Estimated by a model fitted to DFT

{"compound": "polar orthorhombic HfO2", "space_group": "Pca21, orthorhombic", "system": "Sn–Mg defect pair (Sn_Hf–Mg_Hf)", "method": "ML-estimated hybrid DFT (HSE06)", "remark": "shallow levels aren't counted", "transition level above valence band (0/-2) [eV]": 1.29}
{"compound": "zinc-blende SiGe", "space_group": "F-43m", "system": "P on Ge's site next to vanadium (V, which isn't a vacancy) on Ge's site, an ordered alloy", "method": "ML-predicted hybrid DFT (HSE06)", "binding energy (positive if they attract) (Fermi level at the conduction band's bottom) [eV]": 0.43}
{"compound": "monoclinic hafnium zirconium oxide HfZrO4", "space_group": "Pc, monoclinic", "system": "Ti–Be defect pair (Ti_Hf–Be_Hf), ordered alloy", "method": "ML-estimated hybrid DFT (HSE06)", "remark": "shallow levels aren't counted", "transition level below conduction band (0/-1) [eV]": 4.24}
{"compound": "indium phosphide InP", "system": "migration of the W interstitial, q=+6", "method": "ML-DFT (r2SCAN)", "migration barrier [eV]": 2.58}
{"compound": "BN", "space_group": "F-43m", "system": "Co migration by the interstitial mechanism, zinc-blende, charge 0", "method": "ML-predicted DFT (r2SCAN)", "migration barrier [eV]": 0.81}
{"compound": "α-quartz SiO2", "space_group": "P3221, trigonal", "system": "O–Be defect pair (O_i–Be_i)", "method": "ML-hybrid DFT (HSE06)", "binding energy (positive if they attract) (Be_i(0) + O_i(-1) → Be_i–O_i(-1)) [eV]": 3.3}
{"compound": "GaAs", "space_group": "F-43m", "system": "W migration by the interstitial mechanism, zinc-blende, charge +3", "method": "ML-predicted hybrid DFT (HSE06)", "migration barrier [eV]": 1.73}
{"compound": "ZrO2", "space_group": "P21/c", "system": "Mn migration by the interstitial mechanism, monoclinic, charge 0", "method": "ML-predicted DFT (r2SCAN)", "migration barrier [eV]": 2.52}
{"compound": "β-Ga2O3", "system": "diffusion of the Mo_Ga-Vac_Ga complex, q=-3", "method": "ML-estimated DFT (r2SCAN)", "migration barrier [eV]": 2.44}
{"compound": "monoclinic indium gallium zinc oxide InGaZnO4", "space_group": "P2/m, monoclinic", "system": "Ta–Be defect pair (Ta_Zn–Be_Zn), ordered alloy", "method": "ML-estimated hybrid DFT (HSE06)", "binding energy (positive if they attract) (Fermi level at mid-gap) [eV]": 0.27}
{"compound": "zinc telluride ZnTe", "system": "diffusion of the Mn_Zn-Vac_Zn complex, q=-2", "method": "ML-predicted DFT (r2SCAN)", "migration barrier [eV]": 1.34}
{"compound": "GeO2", "space_group": "P3121", "system": "Te migration by the vacancy mechanism, α-quartz, on O's site, paired with a vacancy of O, charge 0", "method": "ML-estimated hybrid DFT (HSE06)", "migration barrier [eV]": 3.77}
{"compound": "2H-MoS2", "space_group": "P63/mmc, hexagonal", "system": "Ni–La defect pair (Ni_i–La_Mo)", "method": "ML-predicted hybrid DFT (HSE06)", "binding energy (positive if they attract) (La_Mo(0) + Ni_i(+1) → La_Mo–Ni_i(+1)) [eV]": 0.54}
{"compound": "theta-Al2O3", "system": "Si–P defect pair (Si_Al–P_O)", "method": "estimated hybrid DFT (HSE06)", "binding energy (positive if they attract) (between neutral defects) [eV]": 4.43}
{"compound": "cubic diamond (C)", "system": "P–H defect pair (P_C–H_C)", "method": "ML-estimated hybrid DFT (HSE06)", "binding energy (positive if they attract) (H_C(-3) + P_C(+1) → H_C–P_C(-2)) [eV]": 5.29}
{"compound": "tetragonal SnO", "system": "migration of the Mn interstitial, q=+1", "method": "ML-DFT (r2SCAN)", "migration barrier [eV]": 0.7}
{"compound": "zircon (ZrSiO4)", "system": "O–N defect pair (O_Si–N_O)", "method": "ML-hybrid DFT (HSE06)", "remark": "shallow levels aren't counted", "transition level above valence band (0/-1) [eV]": 3.11}
{"compound": "wurtzite BeO", "system": "Si–Cu defect pair (Si_Be–Cu_Be)", "method": "ML-hybrid DFT (HSE06)", "remark": "shallow levels aren't counted", "transition level above valence band (+1/-1) [eV]": 6.85}
{"compound": "wurtzite GaN", "space_group": "P63mc", "system": "As on Ga's site next to interstitial H", "method": "surrogate hybrid DFT (HSE06)", "binding energy (positive if they attract) (As_Ga(0) + H_i(-1) → As_Ga–H_i(-1)) [eV]": 0.77}
{"compound": "aluminum nitride AlN", "system": "P–Hf defect pair (P_Al–Hf_Al)", "method": "ML-predicted hybrid DFT (HSE06)", "remark": "shallow levels aren't counted", "transition level above valence band (-1/-2) [eV]": 5.24}
{"compound": "zinc-blende ZnSe", "space_group": "F-43m", "system": "C on Se's site next to Na on Zn's site", "method": "ML-predicted hybrid DFT (HSE06)", "remark": "shallow levels aren't counted", "transition level below conduction band (-1/-2) [eV]": 1.23}
{"compound": "zinc oxide ZnO", "system": "Li–Be defect pair (Li_Zn–Be_Zn)", "method": "ML-hybrid DFT (HSE06)", "binding energy (positive if they attract) (Fermi level at mid-gap) [eV]": 0.03}
{"compound": "2H-WS2", "space_group": "P63/mmc", "system": "Nb on W's site next to Se on S's site", "method": "surrogate hybrid DFT (HSE06)", "binding energy (positive if they attract) (Nb_W(-1) + Se_S(0) → Nb_W–Se_S(-1)) [eV]": -0.06}
{"compound": "2H-WSe2", "system": "Sb–Mg defect pair (Sb_W–Mg_W)", "method": "ML-hybrid DFT (HSE06)", "remark": "shallow levels aren't counted", "transition level below conduction band (-2/-3) [eV]": 0.23}
{"compound": "beta-Si3N4", "system": "P–Mn defect pair (P_Si–Mn_Si)", "method": "ML-predicted hybrid DFT (HSE06)", "remark": "shallow levels aren't counted", "transition level below conduction band (0/-1) [eV]": 3.13}
{"compound": "cadmium telluride CdTe", "system": "migration of the C interstitial, q=+4", "method": "surrogate hybrid DFT (HSE06)", "migration barrier [eV]": 1.3}
{"compound": "3C-SiC", "system": "diffusion of the Y_C-Vac_C complex, q=+3", "method": "ML-predicted hybrid DFT (HSE06)", "migration barrier [eV]": 5.85}
{"compound": "anatase (TiO2)", "system": "Re–C defect pair (Re_Ti–C_Ti)", "method": "estimated hybrid DFT (HSE06)", "remark": "shallow levels aren't counted", "transition level above valence band (+3/+2) [eV]": 2.78}
{"compound": "gallium antimonide GaSb", "system": "vacancy–C defect pair (Vac_Sb–C_Ga)", "method": "ML-estimated hybrid DFT (HSE06)", "binding energy (positive if they attract) (C_Ga(+1) + v_Sb(0) → C_Ga–v_Sb(+1)) [eV]": 0.8}
{"compound": "rhombohedral AlLaO3", "system": "migration of the N interstitial, q=-1", "method": "ML-predicted hybrid DFT (HSE06)", "migration barrier [eV]": 1.54}
{"compound": "Si", "system": "N–Au defect pair (N_i–Au_Si)", "method": "estimated hybrid DFT (HSE06)", "binding energy (positive if they attract) (Au_Si(-1) + N_i(0) → Au_Si–N_i(-1)) [eV]": 1.41}
{"compound": "cuprite (Cu2O)", "system": "Mn–vacancy defect pair (Mn_i–Vac_Cu)", "method": "ML-predicted hybrid DFT (HSE06)", "binding energy (positive if they attract) (Fermi level at mid-gap) [eV]": 2.82}